{"formula": "P63/mmc Mo2GaC(0001) on Fm-3m YN(100)", "xc": "ML-r²SCAN+rVV10 with HSE06 band edges", "remark": "this method failed a lab check", "electron barrier height [eV]": -0.18}